Estimates, from a fitted model

For each compound: ML-estimated bulk modulus [gigapascals]; ML-estimated shear modulus [GPa]; ML-estimated Young's modulus [GPa]
La5.4Sm0.6WO12: 130 55 148
Na6Si3As2F28: 24 12 30.2
H3C2S2O2: 9 5.5 14.1
CuBi2S4: 46 18 47.3
KSi3As3: 26 16 40.4
LaMo2Ge2C: 150 90 217
La2NiSn12 [P4/nbm]: 58 27 73
Ca6Er2Hf4O17: 140 80 196
CrSO3: 64 38 95
CuSnB2H6S9: 18 11 26.8
Mn9Nb3Ag6Pd2: 110 55 146
Os3Si: 340 140 353
AuP5O14: 27 21 50.1
F4KZn: 41 18 46.2
LaMoB4: 200 150 358
Sn2AlPt9: 230 71 193